Estimates for ideal, clean interfaces

Compound, Method, Remark, Work of separation [J m-2]
Al(111) covered by SrSn(001), ML-predicted r²SCAN+rVV10, -, 1.11
TaAs(001) covered by Nb₃B₄(101), ML-predicted r²SCAN+rVV10, -, 5.04
RuTe₂(110) covered by Cu₂CdSnTe₄(001), ML-predicted r²SCAN+rVV10, -, 0.58
ScBO₃(101̄4) covered by Pt(111), ML-predicted r²SCAN+rVV10, this method failed a lab check: work of separation, 0.94
TiIr₃(110) covered by LaPt₂(100), ML-predicted r²SCAN+rVV10, -, 3.99
Mo₂GaC(0001) covered by ThIr₅(112̄1), ML-predicted r²SCAN+rVV10, -, 5.39
Ccce AuSn4(001) on Fd-3m LiGa(111), ML-predicted r²SCAN+rVV10, -, 1.23
Fm-3m LaSe(100) on I4/mcm Ni2B(101), ML-predicted r²SCAN+rVV10, -, 2.28
Zr₅Al₃C(101̄1) covered by Ca(111), ML-predicted r²SCAN+rVV10, -, 1.91
Li₂O(111) covered by LaRhO₃(110), ML-predicted r²SCAN+rVV10, -, 1.07
YZn(111) covered by Na(100), ML-predicted r²SCAN+rVV10, -, 1.11
NiSi(001) covered by ZrTe(101̄1), ML-predicted r²SCAN+rVV10, -, 2.6